LiMg$_{3}$Cu$_{15}$Sn$_{6}$Hg [P$\bar{1}$, #2] / ML-HSE06 hybrid DFT / predicted energy band gap: 0.00 eV
NaBiNiWO$_{6}$ [P2$_{1}$, #4], (10$\bar{3}$)-oriented surface / ML-r2SCAN meta-GGA / surface energy γ: 0.87 J m⁻²